{"compound": "olivine-type Mg₂GeS₄", "system": "Ti replacing Ge (Ti_Ge)", "method": "ML-DD-RSH-CAM", "remark": "further charges may be stable", "transition level above valence band (0/-1) [eV]": 3.15}
{"compound": "Ba2SrAs4", "space_group": "Fdd2", "system": "C on As's site", "method": "ML-DFT-HSE06", "remark": "further charges may be stable", "transition level above valence band (0/-1) [eV]": 1.10}
{"compound": "Zn₂Cu₂Ca₃As₄", "space_group": "P3̄m1, No. 164", "system": "C replacing As (C_As)", "method": "ML-r²SCAN with HSE06 band edges", "remark": "further charges may be stable", "transition level above valence band (0/-1) [eV]": 0.00}
{"compound": "PbCd₆O₈", "space_group": "Fm3̄m, No. 225", "system": "Sn replacing O (Sn_O)", "method": "ML-DFT-HSE06", "remark": "further charges may be stable", "transition level above valence band (0/-1) [eV]": 1.71}
{"compound": "AgLa₃GeSe₇", "space_group": "P6₃, No. 173", "system": "Ge on the La site (Ge_La)", "method": "ML-r²SCAN+rVV10 with HSE06 band edges", "remark": "further charges may be stable", "transition level above valence band (0/-1) [eV]": 0.39}
{"compound": "In₂HgAg₂S₅", "space_group": "Cm, No. 8", "system": "S vacancy (V_S)", "method": "ML-r²SCAN with HSE06 band edges", "remark": "further charges may be stable", "transition level above valence band (0/-1) [eV]": 0.89}
{"compound": "Na2Mg2(SO4)3", "space_group": "Pbcn", "system": "Se on O's site", "method": "ML-r²SCAN with HSE06 band edges", "remark": "further charges may be stable", "transition level above valence band (0/-1) [eV]": 5.76}
{"compound": "Mn3BeTe4", "space_group": "P-43m", "system": "Mn on Te's site", "method": "ML-r²SCAN+rVV10 with HSE06 band edges", "remark": "further charges may be stable", "transition level above valence band (0/-1) [eV]": 1.37}
{"compound": "SbO₅As", "space_group": "P2₁2₁2₁, No. 19", "system": "C replacing Sb (C_Sb)", "method": "ML-r²SCAN with HSE06 band edges", "remark": "further charges may be stable", "transition level above valence band (0/-1) [eV]": 2.06}
{"compound": "YSr₄CsAs₄", "space_group": "C2/m, No. 12", "system": "Cs on the As site (Cs_As)", "method": "ML-DD-RSH-CAM", "remark": "further charges may be stable", "transition level above valence band (0/-1) [eV]": 1.66}
{"compound": "Pb₄SrSeS₄", "space_group": "I4/m, No. 87", "system": "Pb vacancy (V_Pb)", "method": "ML-r²SCAN with HSE06 band edges", "remark": "further charges may be stable", "transition level above valence band (0/-1) [eV]": 0.03}
{"compound": "AlN", "space_group": "P6₃mc, No. 186", "system": "C replacing N (C_N)", "method": "ML-r²SCAN with HSE06 band edges", "remark": "further charges may be stable", "transition level above valence band (0/-1) [eV]": 1.84}
{"compound": "Be₂CdMg₂Te₅", "space_group": "Cc, No. 9", "system": "Rh replacing Mg (Rh_Mg)", "method": "ML-r²SCAN+rVV10 with HSE06 band edges", "remark": "further charges may be stable", "transition level above valence band (0/-1) [eV]": 1.40}
{"compound": "Li2NiSnO4", "space_group": "I-4m2", "system": "As on O's site", "method": "ML-DFT-HSE06", "remark": "further charges may be stable", "transition level above valence band (0/-1) [eV]": 2.20}
{"compound": "HfZr3O8", "space_group": "I-42m", "system": "Al on Zr's site", "method": "ML-DFT-HSE06", "remark": "further charges may be stable", "transition level above valence band (0/-1) [eV]": 0.92}
{"compound": "cubic W₂ZrO₈", "space_group": "P2₁3, No. 198", "system": "H at an interstitial site (Hᵢ)", "method": "ML-DD-RSH-CAM", "remark": "further charges may be stable", "transition level above valence band (0/-1) [eV]": 5.96}